Machine-learning estimates, not calculations

## zinc-blende GeSi [F-43m], Pd_Ge–P_Si, ordered alloy phase
ML-predicted hybrid DFT (HSE06) results
complex binding energy (positive means attraction) for (P_Si-Pd_Ge)⁻¹ from P_Si⁺¹ + Pd_Ge⁻²: 1.07 eV

## zinc-blende indium phosphide [F-43m], Ta_In–S_P
ML-hybrid DFT (HSE06) results
complex binding energy (positive means attraction) for (S_P-Ta_In)⁺³ from S_P⁺¹ + Ta_In⁺²: -0.97 eV

## HZO (HfZrO4) [Pc], W_Hf–Te_O, ordered alloy phase
ML-predicted hybrid DFT (HSE06) results
complex binding energy (positive means attraction) for EF = Ev + Eg/2: 0.99 eV

## wurtzite aluminum nitride, Sn_Al–B_Al
ML-hybrid DFT (HSE06) results
complex binding energy (positive means attraction) for (B_Al-Sn_Al)⁺¹ from B_Al⁰ + Sn_Al⁺¹: 0.21 eV

## monoclinic zirconium dioxide [P21/c], Sn_Zr–Ca_Zr
estimated hybrid DFT (HSE06) results
complex binding energy (positive means attraction) for neutral defects: 0.41 eV

## wurtzite gallium nitride [P63mc], Cu_i–F_N
ML-estimated hybrid DFT (HSE06) results
complex binding energy (positive means attraction) for (F_N-Cu_i)⁺¹ from F_N⁰ + Cu_i⁺¹: 1.27 eV

## h-BN [P63/mmc], Be on B's site next to Zn on B's site
ML-predicted hybrid DFT (HSE06) results
complex binding energy (positive means attraction) for (Be_B-Zn_B)⁻² from Be_B⁻¹ + Zn_B⁻¹: -1.12 eV

## baddeleyite-type hafnia, Na_i–In_Hf
ML-predicted hybrid DFT (HSE06) results
complex binding energy (positive means attraction) for Fermi level at the host's own trapped hole's level: 0.02 eV

## cubic yttria [Ia-3], H_i–H_i
estimated hybrid DFT (HSE06) results
complex binding energy (positive means attraction) for (H_i-H_i)⁺² from H_i⁺¹ + H_i⁺¹: -0.22 eV

## 4H-SiC [P63mc], Ba on Si's site next to Si on C's site
ML-predicted hybrid DFT (HSE06) results
complex binding energy (positive means attraction) for (Ba_Si-Si_C)⁰ from Ba_Si⁰ + Si_C⁰: 1.21 eV

## β-gallium(III) oxide, P_Ga–Ba_Ga
ML-hybrid DFT (HSE06) results
complex binding energy (positive means attraction) for Fermi level at the host's own trapped hole's level: 0.01 eV

## zinc-blende cadmium telluride, P_Te–Fe_Cd
ML-predicted hybrid DFT (HSE06) results
complex binding energy (positive means attraction) for neutral defects: 0.55 eV